Estimates from a network trained on simulations for known or invented materials (not first-principles results):

With ML-r2SCAN+rVV10, we obtain for NpPO$_4$F$_2$ (No. 59) a CB1–CB2 separation of 0.02 eV.
Calculations on TcInLi$_2$N$_4$ (No. 31) with ML-r²SCAN yield a CB1–CB2 separation of 0.04 eV.
Calculations on Pa$_2$CdO$_6$ (No. 162) with ML-r²SCAN yield a CB1–CB2 separation of 0.13 eV.
With ML-r²SCAN, we obtain for Nb$_2$PtO$_6$ (No. 160) a CB1–CB2 separation of 0.12 eV.
Calculations on K3PO(CO3)(O2)2 (Cm) with ML-r²SCAN yield a CB1–CB2 separation of 0.72 eV.
Calculations on CsRb2LiS2 (Pnnm) with ML-r2SCAN+rVV10 yield a CB1–CB2 separation of 0.55 eV.
With ML-r²SCAN, we obtain for BaSr4MgO8 (R3) a CB1–CB2 separation of 0.29 eV.
Calculations on BeGe$_2$B$_2$O$_8$ (No. 142) with ML-r²SCAN yield a CB1–CB2 separation of 0.55 eV.
With ML-r²SCAN, we obtain for MoInScO$_6$ (No. 30) a CB1–CB2 separation of 0.10 eV.
Calculations on NaRb$_2$Cs$_3$As$_2$ (No. 156) with ML-r2SCAN+rVV10 yield a CB1–CB2 separation of 1.57 eV.
With ML-r²SCAN, we obtain for FrLi2AlO3 (P4/n) a CB1–CB2 separation of 0.89 eV.
With ML-r²SCAN, we obtain for CaBa$_2$F$_6$ (No. 164) a CB1–CB2 separation of 0.40 eV.